Neural-network predictions for real and hypothetical materials

[ML-r2SCAN] Rb2LiGaF6 in R3m: energy separation ΔE to the next valence band = 0.001 eV
[ML-r2SCAN+rVV10] Fr4ZnP2 in R-3m: energy separation ΔE to the next valence band = 0.240 eV
[ML-r2SCAN+rVV10] Ag2ZnGeTeSe3 in Cm: energy separation ΔE to the next valence band = 0.111 eV
[ML-r2SCAN+rVV10] Nb2BeRb4Te8 in P4_2/mcm, #132: energy separation ΔE to the next valence band = 0.002 eV